Estimates, from a fitted model

Columns: ML-estimated room-temperature thermal conductivity [W/m·K]; ML-estimated shear modulus [GPa]; ML-estimated volume per atom [Å³/atom]; ML-estimated melting point [K]; ML-estimated formation enthalpy [eV/atom]
MgSiN1.92P0.08Yb0.02O0.03 14 100 11.10 2100 -1.37
HfMgO3 7.2 100 11.13 2400 -3.55
PO2 5.0 18.0 13.53 610 -2.17
SrZnSi2S6 1.1 22.8 21.8 1200 -1.24
Ti6Ge3TeO17 3.3 61 12.12 1500 -2.68
Y0.24Zr0.76Te1.926 1.5 20.6 30.0 1600 -1.10
NbGa2Te4 1.4 17.4 28.9 1100 -0.52
Cd0.9Be0.1Se 2.7 17.1 26.6 1400 -0.72
Bi2BaSiTe6 0.42 14.1 34.1 1000 -0.53
SnCe2GeTe3S4 0.58 18.0 27.6 1200 -1.18
AlNdSBr4 0.61 10.6 29.8 820 -1.85
AgSmSeO 1.6 36.5 18.75 1700 -2.10
MnEuTe2 (Cmme, #67) 1.6 18.9 31.1 1400 -1.20
ZnSO3.88F0.12 2.1 35.3 11.75 1000 -1.73
Ru2In2O7 5.6 82 11.38 1700 -1.49
Li3Na6Si2P9Se22 0.9 10.1 24.7 710 -0.60
P3CCl13 1.0 4.04 27.6 270 -0.65
SnNiNb 6.7 64 17.20 1500 -0.29
Li3Na6SbSe6 0.9 13.6 23.2 970 -1.11
Tl6MoO6 0.9 8.8 21.0 780 -1.13
MnAsSe3 3.4 17.8 23.8 910 -0.42
Sr2Tb2SiAg2Se8 0.58 25.0 25.1 1400 -1.48
BiAgLuCs2H9 0.9 10.4 16.84 690 -0.24
ZrFeSb 9 61 18.64 1700 -0.59
BaNa3Ag9Sb2Se10 0.26 14.6 24.1 1000 -0.55
Zn3K4F10 3.6 31.9 14.07 1100 -2.88
Ti2Cs2O5 1.7 26.8 18.31 1400 -2.91
Mg0.25Zn0.75CO3 2.5 49.0 9.64 1100 -1.85
NdLiW2O8 2.5 40.4 12.75 1500 -2.69
Zr0.4Ti0.6CoSb 13 78 17.64 1700 -0.70
Al2BiSe4 (P4/nnc, #126) 1.1 17.8 26.7 1200 -0.83
FeZn3KP2S10 1.4 17.3 22.4 1100 -0.78